{"compound": "triclinic Mn6O7(1-21) surface", "space_group": "P-1, no. 2", "method": "ML-RPBE", "adsorption energy of OH by RPBE [eV]": 0.08}
{"compound": "Ni3CrTe8", "space_group": "Pmma", "system": "(011) surface", "method": "an ML model of the study of adsorption in HSE06 (starting from r2SCAN's structures)", "adsorption energy of O by HSE06 [eV]": 1.54}
{"compound": "tetragonal Cs2Cu3Te2As(100) surface", "space_group": "I-42m, no. 121", "method": "ML-RPBE", "adsorption energy of H by RPBE [eV]": 0.23}
{"compound": "monoclinic Mg2Zn8Sb(112) surface", "space_group": "C2/m, no. 12", "method": "an ML model of the study of adsorption in HSE06+D4 (starting from r2SCAN's structures)", "adsorption energy of CO by HSE06+D4 [eV]": -0.45}